# Neural-network predictions for possibly hypothetical materials (not simulated directly)

Task: estimate the ML-r²SCAN result for a neutral missing Nb atom (v_Nb) in Nb₃Si [Pm-3n, cubic] (μ_Nb at the Nb-rich limit).
Answer: energy of formation 2.03 eV

Task: estimate the ML-r²SCAN result for a neutral missing Y atom (v_Y) in Y₈Hf₃Ti₃S₁₂O₁₂ [P1, triclinic] (μ_Y at the Y-rich limit).
Answer: energy of formation 9.38 eV

Q: What does ML-r²SCAN give for a neutral missing S atom (v_S) in Y₂MnZrS₆ [P2₁/c, monoclinic] (μ_S at the S-rich limit)?
A: The energy of formation is 4.04 eV.

Task: estimate the ML-r²SCAN+rVV10 result for a neutral missing Ag atom (v_Ag) in Ag₂HgRuSe₃S [Cm, monoclinic] (μ_Ag at the Ag-rich limit).
Answer: energy of formation 0.46 eV

Task: estimate the ML-r²SCAN result for a neutral missing Zn atom (v_Zn) in NbZn₂ [Fddd, orthorhombic] (μ_Zn at the Zn-rich limit).
Answer: energy of formation 1.81 eV

Task: estimate the ML-r²SCAN result for a neutral O vacancy in MgZn3W4O16 [P2] (O-rich).
Answer: energy of formation 4.99 eV

Q: What does ML-r²SCAN give for a neutral missing P atom (v_P) in Mo₃P [Pm-3n, cubic] (μ_P at the P-rich limit)?
A: The energy of formation is 2.97 eV.

Q: What does ML-r²SCAN give for a neutral missing Al atom (v_Al) in CuAlGeS₄ [I-4, tetragonal] (μ_Al at the Al-rich limit)?
A: The energy of formation is 5.25 eV.

Q: What does ML-r²SCAN give for a neutral missing O atom (v_O) in Zn₄AlGaO₇ [P6₃/mmc, hexagonal] (μ_O at the O-rich limit)?
A: The energy of formation is 4.54 eV.

Q: What does ML-r²SCAN give for a neutral Ag vacancy in Mg2PdAg5 [Pbam] (Ag-rich)?
A: The energy of formation is 0.83 eV.

Task: estimate the ML-r²SCAN result for a neutral Tl vacancy in Sm2Tl [P63/mmc] (Tl-rich).
Answer: energy of formation 2.37 eV

Task: estimate the ML-r²SCAN result for a neutral Dy vacancy in DyAgSi [Pnma] (Dy-rich).
Answer: energy of formation 3.81 eV

Task: estimate the ML-r²SCAN result for a neutral missing Mo atom (v_Mo) in MoNiP₈ [P-31c, trigonal] (μ_Mo at the Mo-rich limit).
Answer: energy of formation 3.33 eV

Task: estimate the ML-r²SCAN result for a neutral O vacancy in PtZr3O6 [I41/amd] (O-rich).
Answer: energy of formation 4.44 eV

Task: estimate the ML-r²SCAN result for a neutral missing Mg atom (v_Mg) in MgNi₄Ba [F-43m, cubic] (μ_Mg at the Mg-rich limit).
Answer: energy of formation 1.19 eV

Q: What does ML-r²SCAN give for a neutral missing Ge atom (v_Ge) in γ-Ca₂GeO₄ (μ_Ge at the Ge-rich limit)?
A: The energy of formation is 9.94 eV.